Estimated by a model fitted to DFT

wurtzite GaN in P6$_{3}$mc, O–Si complex ($\mathrm{O_{N}}$–$\mathrm{Si_{N}}$) | estimated HSE06 hybrid DFT (remark: shallow levels aren't counted) | (2+/+) level relative to the valence band maximum 0.78 eV
InGaZnO4 in P2/m, Be on Ga's site next to interstitial H, an ordered alloy | estimated HSE06 hybrid DFT | E$_{bind}$ (positive if bound) for neutral pair from neutral constituents 3.16 eV
zincite (OZn), I–vacancy complex ($\mathrm{I_{O}}$–$\mathrm{v_{Zn}}$) | ML-estimated HSE06 hybrid DFT | E$_{bind}$ (positive if bound) for ($\mathrm{I_{O}}$–$\mathrm{v_{Zn}}$)$^{-}$ from $\mathrm{I_{O}}^{+}$ + $\mathrm{v_{Zn}}^{2-}$ 2.69 eV
rutile GeO$_{2}$ in P4$_{2}$/mnm, Be–Ta complex ($\mathrm{Be_{Ge}}$–$\mathrm{Ta_{Ge}}$) | estimated HSE06 hybrid DFT (remark: shallow levels aren't counted) | (+/0) level relative to the valence band maximum 0.44 eV
zinc-blende InP in F$\bar{4}$3m, Se–F complex ($\mathrm{Se_{P}}$–$\mathrm{F_{i}}$) | ML-estimated HSE06 hybrid DFT | E$_{bind}$ (positive if bound) for neutral pair from neutral constituents 1.54 eV
α-quartz SiO2 in P3221, vacancy of Si next to interstitial N | ML-predicted HSE06 hybrid DFT | E$_{bind}$ (positive if bound) for ($\mathrm{v_{Si}}$–$\mathrm{N_{i}}$)$^{3-}$ from $\mathrm{v_{Si}}^{2-}$ + $\mathrm{N_{i}}^{-}$ 2.37 eV
alpha-Al$_{2}$O$_{3}$ in R$\bar{3}$c, B–K complex ($\mathrm{B_{Al}}$–$\mathrm{K_{i}}$) | ML-HSE06 hybrid DFT (remark: shallow levels aren't counted) | (−/3−) level relative to the valence band maximum 8.01 eV
diamond-cubic Ge in Fd-3m, S on Ge's site next to interstitial Li | estimated HSE06 hybrid DFT | E$_{bind}$ (positive if bound) for ($\mathrm{S_{Ge}}$–$\mathrm{Li_{i}}$)$^{-}$ from $\mathrm{S_{Ge}}^{0}$ + $\mathrm{Li_{i}}^{+}$ + 2 e⁻ 0.65 eV
monoclinic HfO2 in P21/c, Fe on Hf's site next to interstitial Na | ML-estimated HSE06 hybrid DFT (remark: shallow levels aren't counted) | (+/0) level relative to the valence band maximum 0.82 eV
sinoite (N$_{2}$OSi$_{2}$), Zn–Li complex ($\mathrm{Zn_{Si}}$–$\mathrm{Li_{i}}$) | estimated HSE06 hybrid DFT (remark: shallow levels aren't counted) | (+/0) level relative to the valence band maximum 0.26 eV
SiC in P63mc, As migration by the vacancy mechanism, 4H, on C's site, paired with a vacancy of C, charge +2 | ML-estimated HSE06 hybrid DFT | migration barrier 5.39 eV
wurtzite AlN in P63mc, Ga on Al's site next to P on Al's site | surrogate HSE06 hybrid DFT | E$_{bind}$ (positive if bound) for ($\mathrm{Ga_{Al}}$–$\mathrm{P_{Al}}$)$^{2-}$ from $\mathrm{Ga_{Al}}^{0}$ + $\mathrm{P_{Al}}^{2-}$ 0.17 eV
TiN in Fm-3m, Y migration by the vacancy mechanism, rock-salt, on N's site, paired with a vacancy of N | estimated r2SCAN meta-GGA | migration barrier 3.69 eV
rutile (O$_{2}$Ti), Be–F complex ($\mathrm{Be_{Ti}}$–$\mathrm{F_{O}}$) | ML-predicted HSE06 hybrid DFT (remark: shallow levels aren't counted) | (+/−) level relative to the valence band maximum 0.66 eV
ZrN in Fm-3m, Sn migration by the vacancy mechanism, rock-salt, on N's site, paired with a vacancy of N | ML-r2SCAN meta-GGA | migration barrier 4.08 eV
bixbyite In$_{2}$O$_{3}$, P–H complex ($\mathrm{P_{In}}$–$\mathrm{H_{i}}$) | ML-estimated HSE06 hybrid DFT | E$_{bind}$ (positive if bound) for ($\mathrm{P_{In}}$–$\mathrm{H_{i}}$)$^{+}$ from $\mathrm{P_{In}}^{0}$ + $\mathrm{H_{i}}^{+}$ 1.13 eV
zinc-blende GaAs in F-43m, Sr on Ga's site next to interstitial C | ML-estimated HSE06 hybrid DFT | E$_{bind}$ (positive if bound) for Fermi level at the conduction band minimum 0.22 eV
HfO$_{4}$Zr in Pc, Ba–Cd complex ($\mathrm{Ba_{Zr}}$–$\mathrm{Cd_{Hf}}$), an ordered alloy | surrogate HSE06 hybrid DFT (remark: shallow levels aren't counted) | (0/−) level relative to the valence band maximum 1.16 eV
zircon-type HfO$_{4}$Si, Fe–vacancy complex ($\mathrm{Fe_{Hf}}$–$\mathrm{v_{O}}$) | estimated HSE06 hybrid DFT (remark: shallow levels aren't counted) | (2−/3−) level relative to the valence band maximum 6.78 eV
hexagonal La$_{2}$O$_{3}$ in P$\bar{3}$m1, Mo–Te complex ($\mathrm{Mo_{La}}$–$\mathrm{Te_{O}}$) | ML-predicted HSE06 hybrid DFT | E$_{bind}$ (positive if bound) for ($\mathrm{Mo_{La}}$–$\mathrm{Te_{O}}$)$^{5+}$ from $\mathrm{Mo_{La}}^{3+}$ + $\mathrm{Te_{O}}^{2+}$ 0.32 eV
cubic CdTe, Hf–Re complex ($\mathrm{Hf_{Cd}}$–$\mathrm{Re_{Cd}}$) | ML-estimated HSE06 hybrid DFT | E$_{bind}$ (positive if bound) for ($\mathrm{Hf_{Cd}}$–$\mathrm{Re_{Cd}}$)$^{2+}$ from $\mathrm{Hf_{Cd}}^{2+}$ + $\mathrm{Re_{Cd}}^{0}$ 0.13 eV
BeO in P6$_{3}$mc, $\mathrm{W_{i}}$ diffusion, wurtzite, charge state +1 | ML-r2SCAN meta-GGA | migration barrier 2.17 eV
h-BN in P6$_{3}$/mmc, Br–Fe complex ($\mathrm{Br_{N}}$–$\mathrm{Fe_{i}}$) | ML-predicted HSE06 hybrid DFT | E$_{bind}$ (positive if bound) for ($\mathrm{Br_{N}}$–$\mathrm{Fe_{i}}$)$^{2+}$ from $\mathrm{Br_{N}}^{+}$ + $\mathrm{Fe_{i}}^{+}$ 0.18 eV
LiO$_{3}$Ta in R3c, $\mathrm{Pd_{i}}$ diffusion, rhombohedral, charge state +2 | ML-estimated HSE06 hybrid DFT | migration barrier 1.96 eV